# Values estimated by a neural network for materials that may not exist (not first-principles results)

1. ordered Mg<sub>4</sub>P<sub>2</sub>Se<sub>0.5</sub>S<sub>0.5</sub> (No. 217): ML-r2SCAN and r2SCAN+rVV10 ε<sub>∞</sub> 5.8
2. Ba3Ge2H12C3 (P321): ML-r2SCAN ε<sub>∞</sub> 4.0
3. Cu<sub>2</sub>TiO<sub>4</sub> (No. 227): ML-r2SCAN ε<sub>∞</sub> 6.9
4. Na<sub>2</sub>CoBr<sub>4</sub> (No. 130): ML-r2SCAN+U and HSE06 ε<sub>∞</sub> 2.9